ML estimates (not first-principles results).

With ML-DFT (r2SCAN), we obtain for a-ZrO2 covered by crystalline Zr, interfacial oxygen 7 nm⁻² (remark: a learned potential made the glass) an unrelaxed W_sep of 3.26 J/m^2.